Estimates, from a fitted model

# ML-estimated volume per atom [Å³]; ML-estimated melting temperature T_m [K]
ZnCd₃Te₄: 31.9 1284
Li₁.₀₁Ho₀.₉₉ZnGe: 18.10 1429
SrV₂Co₃H₂O₁₀: 11.38 1309
In5SnSb3S [P1]: 32.1 784
Na6P5Ru8O35: 12.12 1113
HfHCO₄: 11.00 1209
CaH₄BrClO₅ [Pbca]: 12.86 513
C₇H₆AuF₃N₂ [Cc]: 11.17 449
GaSeCl₇: 28.8 349
LiNa₃GeO₄: 12.59 1233
La(FeCo)₂: 16.10 1351
TbTeH₂O₅F: 11.45 1119
Ba₃Fe₂MoO₉ [P6₃/mmc]: 13.38 1754
NaCa₂AlSn₂: 27.6 1141
Tl2Fe2Si4H8Br2O13: 13.31 853
PClNF: 19.10 339
P4Ni9: 11.11 1360
PtGe₂Au₂: 17.18 936
PrAgPdO3: 14.42 1653
Al3CaH5O8: 8.66 1129
CoH2SC6O4 [C2/c]: 13.88 641
NaHg₃SbO₆ [R3̄c]: 14.40 1044
BaV2NiAg2O8: 13.41 1401
K₃ErP₂O₈ [P3̄m1]: 14.71 1606